Surrogate-model predictions

compound	method	remark	result
Cmcm Pd3S(110) on P213 RhSi(100)	ML-r2SCAN+rVV10	-	separation work 2.94 J m⁻²
P6₃/mmc Pr(0001)/R3̄m RbHoSe₂(101̄4)	ML-r2SCAN+rVV10	this method failed a lab check: work of separation	separation work 1.17 J m⁻²
P6/mmm SrAg₅(101̄0)/Pnma Pt₂Ge₃(100)	ML-r2SCAN+rVV10	-	separation work 2.03 J m⁻²
I4₁/amd YSi₂(101)/Cmcm CaAg(010)	ML-r2SCAN+rVV10	-	separation work 1.46 J m⁻²
Re(0001) in contact with TaB(111)	ML-r2SCAN+rVV10	this method has passed no lab check, and failed one on pairs that react	ideal work of separation (W_sep) 5.12 J m⁻²
P2₁/c Co₂Al₉(001)/P6₃cm GdInO₃(101̄0)	ML-r2SCAN+rVV10	this method failed a lab check: work of separation	separation work 2.08 J m⁻²
P63/mmc Sr(0001) on R-3 MnTiO3(0001)	ML-r2SCAN+rVV10	this method failed a lab check: work of separation	separation work 1.72 J m⁻²
Pbcn Mo2C(010) on P42/mnm CoF2(100)	ML-r2SCAN+rVV10	this method failed a lab check: work of separation	separation work 1.9 J m⁻²
P6̄m2 MoP(101̄0)/Fm3̄m CoSi₂(111)	ML-r2SCAN+rVV10	-	separation work 2.35 J m⁻²
Pnma MoGe2(001) on Pnnm InS(010)	ML-r2SCAN+rVV10	this method failed a lab check: work of separation	separation work 1.82 J m⁻²
Pm3̄m ScPd₃(111)/P4/mcc NbTe₄(111)	ML-r2SCAN+rVV10	-	separation work 1.93 J m⁻²
Pnma Pt₂Ge₃(201)/Pnma MoGe₂(101)	ML-r2SCAN+rVV10	-	separation work 2.58 J m⁻²
Fm-3m BaF2(111) on P-3m1 HfS2(0001)	ML-r2SCAN+rVV10	-	separation work 0.24 J m⁻²
Pm3̄m YPd₃(110)/I4/mmm Pr₂O₂Te(103)	ML-r2SCAN+rVV10	this method failed a lab check: work of separation	separation work 1.74 J m⁻²
Sr(001) on BaSO4(100) (baryte structure)	ML-r2SCAN+rVV10	this method failed a lab check: a work of adhesion's change between two substrates	ideal work of separation (W_sep) 0.9 J m⁻²
R3̄m RbErO₂(101̄4)/P2₁/c Sr₂B₂O₅(001)	ML-r2SCAN+rVV10	-	separation work 1.04 J m⁻²
Fm-3m Pd(100) on Pm-3m RuAl(111)	ML-r2SCAN+rVV10	-	separation work 4.44 J m⁻²
Rh(111) in contact with C54-type TiSi₂(010)	ML-r2SCAN+rVV10	this method has passed no lab check, and failed one on pairs that react	ideal work of separation (W_sep) 4.66 J m⁻²
P6₃/mmc InGaO₃(0001)/Pbcn MgNb₂O₆(100)	ML-r2SCAN+rVV10	-	separation work 0.93 J m⁻²
R3c BiAlO₃(112̄0)/Fm3̄m RbI(110)	ML-r2SCAN+rVV10	-	separation work 0.6 J m⁻²
Sr(001) in contact with B-ended ZrB₂(0001)	ML-r2SCAN+rVV10	this method has passed no lab check, and failed one on pairs that react	ideal work of separation (W_sep) 3.03 J m⁻²
F4̄3m GaAs(110)/I4̄2d CaGeN₂(110)	ML-r2SCAN+rVV10	-	separation work 0.7 J m⁻²
R3̄m PdCoO₂(0001)/Pm3̄n V₃Sb(110)	ML-r2SCAN+rVV10	-	separation work 5.91 J m⁻²
Fm3̄m KCl(110)/P6₃/mmc LiO(112̄0)	ML-r2SCAN+rVV10	-	separation work 0.66 J m⁻²